1. AgInSeS (Cc, no. 9), fluorine dopant on a selenium site (F_Se): ML-r2SCAN+rVV10 with HSE06 band edges (remark: further charges may be stable) transition level ε(1+/0) measured down from the CBM 0.00 eV
2. SrSiO3 (P-1), Al on Si's site: ML-r2SCAN with HSE06 band edges (remark: further charges may be stable) transition level ε(1+/0) measured down from the CBM 5.95 eV
3. ordered Cd₀.₇₅Zn₀.₂₅Te (P-43m, no. 215), aluminum dopant on a zinc site (Al_Zn): ML-HSE06 (remark: further charges may be stable) transition level ε(1+/0) measured down from the CBM 0.00 eV
4. BaHf2O5 (P-1), interstitial H: ML-r2SCAN with HSE06 band edges (remark: further charges may be stable) transition level ε(1+/0) measured down from the CBM 1.31 eV
5. AgCd2BiS4 (I-42m), Ba on Cd's site: ML-r2SCAN+rVV10 with HSE06 band edges (remark: further charges may be stable) transition level ε(1+/0) measured down from the CBM 1.64 eV
6. WTe₂ (P-6m2, no. 187), interstitial hydrogen atom (Hᵢ): ML-r2SCAN+rVV10 with HSE06 band edges (remark: further charges may be stable) transition level ε(1+/0) measured down from the CBM 0.22 eV
7. Ba₂B₄Se₁₃ (P2₁/c, no. 14), chlorine dopant on a selenium site (Cl_Se): ML-HSE06 (remark: further charges may be stable) transition level ε(1+/0) measured down from the CBM 1.51 eV
8. SrGa₂Si₂O₈ (P2₁/c, no. 14), fluorine dopant on an oxygen site (F_O): ML-DD-RSH-CAM (remark: further charges may be stable) transition level ε(1+/0) measured down from the CBM 2.16 eV
9. ordered ZnSn₀.₅Si₀.₅P₂ (I-4, no. 82), aluminum dopant on a zinc site (Al_Zn): ML-HSE06 (remark: further charges may be stable) transition level ε(1+/0) measured down from the CBM 0.03 eV
10. RaMg₄O₅ (I-4m2, no. 119), nitrogen dopant on an oxygen site (N_O): ML-HSE06 (remark: further charges may be stable) transition level ε(1+/0) measured down from the CBM 3.55 eV
11. Cu₂HgGeS₄ (Pmn2₁, no. 31), lanthanum dopant on a mercury site (La_Hg): ML-DD-RSH-CAM (remark: further charges may be stable) transition level ε(1+/0) measured down from the CBM 0.06 eV
12. Ga3AlN4 (Cm), C on N's site: ML-r2SCAN with HSE06 band edges (remark: further charges may be stable) transition level ε(1+/0) measured down from the CBM 3.24 eV
13. Ga₄ScSb₅ (R3m, no. 160), phosphorus dopant on a gallium site (P_Ga): ML-HSE06 (remark: further charges may be stable) transition level ε(1+/0) measured down from the CBM 0.28 eV
14. Ga₂FeSi₃O₉ (P1, no. 1), oxygen vacancy (V_O): ML-r2SCAN with HSE06 band edges (remark: further charges may be stable) transition level ε(1+/0) measured down from the CBM 2.54 eV
15. SbB₃O₆ (R3, no. 146), oxygen antisite on the antimony site (O_Sb): ML-r2SCAN with HSE06 band edges (remark: further charges may be stable) transition level ε(1+/0) measured down from the CBM 4.47 eV
16. V₂Te₂O₉ (P2₁/c, no. 14), interstitial hydrogen atom (Hᵢ): ML-r2SCAN with HSE06 band edges (remark: further charges may be stable) transition level ε(1+/0) measured down from the CBM 1.37 eV
17. AgCuIn₂S₄ (I-42m, no. 121), interstitial hydrogen atom (Hᵢ): ML-HSE06 (remark: further charges may be stable) transition level ε(1+/0) measured down from the CBM 0.00 eV
18. BaCuScS3 (Cmcm), Co on Cu's site: ML-r2SCAN with HSE06 band edges (remark: further charges may be stable) transition level ε(1+/0) measured down from the CBM 0.74 eV
19. Be2Sn2AsP3 (C2), Be vacancy: ML-r2SCAN with HSE06 band edges (remark: further charges may be stable) transition level ε(1+/0) measured down from the CBM 0.99 eV
20. MgTiO3 (R3c), N on O's site: ML-HSE06 (remark: further charges may be stable) transition level ε(1+/0) measured down from the CBM 3.25 eV
21. ordered Mg₀.₇₅Zn₀.₂₅Se (P-43m, no. 215), vanadium dopant on a magnesium site: ML-HSE06 (remark: further charges may be stable) transition level ε(1+/0) measured down from the CBM 1.50 eV
22. ZnS (F-43m), interstitial H: ML-HSE06 (remark: further charges may be stable) transition level ε(1+/0) measured down from the CBM 1.05 eV
23. GaO(OH) (Pnma), H on Ga's site: ML-r2SCAN with HSE06 band edges (remark: further charges may be stable) transition level ε(1+/0) measured down from the CBM 4.21 eV
24. Ga₂O₃ (C2/m, no. 12), chlorine dopant on an oxygen site (Cl_O): ML-r2SCAN with HSE06 band edges (remark: further charges may be stable) transition level ε(1+/0) measured down from the CBM 0.01 eV
25. β-KBH₄, hydrogen vacancy (V_H): ML-r2SCAN with HSE06 band edges (remark: further charges may be stable) transition level ε(1+/0) measured down from the CBM 3.74 eV
26. CuGa₃Si₂Cs₂ (P-4m2, no. 115), cesium antisite on the silicon site (Cs_Si): ML-HSE06 (remark: further charges may be stable) transition level ε(1+/0) measured down from the CBM 0.44 eV
27. ordered Ba₀.₄Ca₀.₆F₂ (C2/m, no. 12), interstitial fluorine (Fᵢ): ML-HSE06 (remark: further charges may be stable) transition level ε(1+/0) measured down from the CBM 8.14 eV
28. ordered Ga₀.₂₅Al₀.₇₅N (Pmn2₁, no. 31), holmium dopant on a gallium site (Ho_Ga): ML-r2SCAN with HSE06 band edges (remark: further charges may be stable; 4f levels left out) transition level ε(1+/0) measured down from the CBM 4.75 eV
29. CdTe (P6422), interstitial Li: ML-r2SCAN+rVV10 with HSE06 band edges (remark: further charges may be stable) transition level ε(1+/0) measured down from the CBM 0.00 eV
30. K₃BAs₂ (C2/c, no. 15), interstitial hydrogen atom (Hᵢ): ML-DD-RSH-CAM (remark: further charges may be stable) transition level ε(1+/0) measured down from the CBM 1.78 eV
31. Li₇GaNb₂O₁₀ (P-1, no. 2), thulium dopant on a niobium site (Tm_Nb): ML-HSE06 (remark: further charges may be stable; 4f levels left out) transition level ε(1+/0) measured down from the CBM 4.27 eV
32. SrCuScSe3 (P21/m), F on Se's site: ML-HSE06 (remark: further charges may be stable) transition level ε(1+/0) measured down from the CBM 0.02 eV